However they are worded, all statements below give machine-learned estimates of the named method's results, not calculations or measurements. Some random noise has been added.

The ML-estimated HSE06 data give the pair binding energy for Al on the Ge sublattice next to Ba at a site normally held by Ge in Ge (remark: all defects neutral) as about 1.2 eV.
Within the ML-estimated HSE06 approximation, the interstitial trapping energy (energy before capture minus energy after, neutral charge states throughout) for the Cl_i defect trapped by a vacancy decorated with four Se on adjacent substitutional sites in Si (Fd-3m) takes the value 1.6 eV.
Density functional theory with ML-estimated HSE06 puts the binding energy (drop in energy from two distant neutral defects to one neutral pair) for the nearest-neighbour pair of the Cd_Si substitutional defect and Fe at a site normally held by Si in SiGe at 0.0 eV.
We consider the first-neighbour pair formed by H at an interstitial site and one La atom in place of a host Si atom in silicon, for which the ML-estimated HSE06 pair binding energy (energy of the isolated neutral defects minus that of the neutral pair) is 2.27 eV.
Note that the ML-estimated HSE06 pair dissociation energy (energy needed to split the neutral pair into isolated neutral defects) for an interstitial Co atom and the Li interstitial side by side in Si is 0.60 eV.
As for the nearest-neighbour configuration of the F interstitial and Cd at a site normally held by Si in SiGe, ordered as zinc blende (the real alloy is random) (remark: all defects neutral), the binding energy with ML-estimated HSE06 comes out at 1.1 eV.
When a pair of adjacent defects in SiGe comprising substitutional Be on the Ge site and B occupying one Ge site (remark: all defects neutral) is treated with ML-estimated HSE06, the pair binding energy is 0.07 eV.
